DyAg7Zn5 (Imma)
functional: ML-DFT (r2SCAN)
K0: 100 GPa

tetragonal LaRh2Ge2 (I4/mmm, #139)
functional: ML-DFT (r2SCAN)
K0: 125 GPa

tetragonal B18C5N17 (I-4, #82)
functional: ML-DFT (r2SCAN)
K0: 350 GPa

monoclinic Ca3Pt4Si2 (C2/m, #12)
functional: ML-DFT (r2SCAN)
K0: 92 GPa